Machine-learning estimates, not calculations

According to ML-predicted r²SCAN+rVV10, Pd16S7(110) on top of MgAg(110) has a work of separation of 2.62 J/m².
According to ML-predicted r²SCAN+rVV10, Im-3m Fe(110) on I4/mmm TaNi2(110) has a work of separation of 4.76 J/m².
At the ML-predicted r²SCAN+rVV10 level, F-43m AlAs(110) on P213 OsSi(110) shows a work of separation of 2.01 J/m².
According to ML-predicted r²SCAN+rVV10, YPtSb(110) on top of Ag3PS4(100) has a work of separation of 1.37 J/m².
At the ML-predicted r²SCAN+rVV10 level, ZrSiO4(100) on top of MnO(100) shows a work of separation of 1.07 J/m².
At the ML-predicted r²SCAN+rVV10 level, Li(100) on top of Nb3S4(10-10) shows a work of separation of 1.62 J/m².
At the ML-predicted r²SCAN+rVV10 level, TaSb2(10-1) on top of ZnV2O6(001) (remark: this method failed a lab check: work of separation) shows a work of separation of 0.56 J/m².
According to ML-predicted r²SCAN+rVV10, Sr3SnO(100) on top of RbDyO2(10-14) (remark: this method failed a lab check: work of separation) has a work of separation of 1.33 J/m².
At the ML-predicted r²SCAN+rVV10 level, GdSb(100) on top of LaS(100) shows a work of separation of 1.23 J/m².
At the ML-predicted r²SCAN+rVV10 level, NiAl(111) on top of Sr2ZnN2(110) (remark: this method failed a lab check: work of separation) shows a work of separation of 2.15 J/m².
According to ML-predicted r²SCAN+rVV10, TaNi2(112) on top of ScAl3(100) has a work of separation of 4.3 J/m².
According to ML-predicted r²SCAN+rVV10, TiB(101) on top of Mg2NF(101) (remark: this method failed a lab check: work of separation) has a work of separation of 1.97 J/m².
At the ML-predicted r²SCAN+rVV10 level, Ga(001) on top of WSi2(001) shows a work of separation of 1.91 J/m².
According to ML-predicted r²SCAN+rVV10, P63/mmc Sr(10-11) on Fm-3m Al(111) has a work of separation of 1.41 J/m².
According to ML-predicted r²SCAN+rVV10, SrZnF4(001) on top of NaYS2(10-14) has a work of separation of 1.05 J/m².
At the ML-predicted r²SCAN+rVV10 level, P6/mmm YSi2(10-11) on Fm-3m ThP(100) shows a work of separation of 1.22 J/m².
According to ML-predicted r²SCAN+rVV10, TiSi2(001) (Cmcm) on top of Ge(111) (remark: this method failed a lab check: work of separation) has a work of separation of 1.84 J/m².
At the ML-predicted r²SCAN+rVV10 level, a film of AgMg(110) on Ta-terminated Ta2N(0001) (ε-Fe2N structure) (remark: this method has passed no lab check, and failed one on pairs that react) shows a work of separation of 3.06 J/m².
According to ML-predicted r²SCAN+rVV10, P63/mmc Sr(10-11) on I-42d CuGaSe2(101) (remark: this method failed a lab check: work of separation) has a work of separation of 1.86 J/m².
According to ML-predicted r²SCAN+rVV10, NaLuS2(10-14) on top of Pb2ZrTiO6(110) [perovskite (100)] has a work of separation of 1.56 J/m².
At the ML-predicted r²SCAN+rVV10 level, YRh2(111) on top of Hf2S(0001) shows a work of separation of 3.69 J/m².
At the ML-predicted r²SCAN+rVV10 level, TiTe2(0001) on top of Cu2MgSiSe4(010) (remark: this method failed a lab check: work of separation) shows a work of separation of 0.33 J/m².
At the ML-predicted r²SCAN+rVV10 level, Si(100) on top of FeAs2(010) shows a work of separation of 2.07 J/m².
At the ML-predicted r²SCAN+rVV10 level, a film of CoAl(110) on RhSi(110) (FeSi structure) (remark: this method has passed no lab check, and failed one on pairs that react) shows a work of separation of 3.34 J/m².
According to ML-predicted r²SCAN+rVV10, P6/mmm LaZn5(10-10) on F-43m ZnSe(100) (remark: this method failed a lab check: work of separation) has a work of separation of 1.62 J/m².
According to ML-predicted r²SCAN+rVV10, Nb3B2(111) on top of Co2Si(101) has a work of separation of 5.05 J/m².
According to ML-predicted r²SCAN+rVV10, Ir(110) on top of NiSi2(110) has a work of separation of 5 J/m².
At the ML-predicted r²SCAN+rVV10 level, PaN(111) on top of TiSi2(010) (Cmcm) shows a work of separation of 3.78 J/m².
According to ML-predicted r²SCAN+rVV10, WSi2(101) on top of BaAg2(112) has a work of separation of 2.09 J/m².
According to ML-predicted r²SCAN+rVV10, CuAu3(100) on top of HfN(100) has a work of separation of 2.52 J/m².
At the ML-predicted r²SCAN+rVV10 level, WSe2(0001) on top of BaCu2O2(001) shows a work of separation of 0.55 J/m².
According to ML-predicted r²SCAN+rVV10, Pnma ZrGe(010) on Im-3m Ta(110) has a work of separation of 3.62 J/m².